{"formula": "amorphous Sn31Te69", "xc": "ML-r2SCAN+rVV10", "remark": "a learned potential made the glass", "formation energy [eV atom⁻¹]": 0.0}
{"formula": "BiAl3(ScO3)4", "sg": "No. 155", "case": "(01-12) surface plane", "xc": "ML-DFT-r2SCAN", "surface energy per unit area [J m-2]": 1.3}